Neural-network predictions for materials that may not exist (not calculations).

Calculations on Ag3Li18Nb2 in P4bm, tetragonal with ML-r²SCAN yield a mean linear thermal expansion at 300 K of 28.7 ppm/K.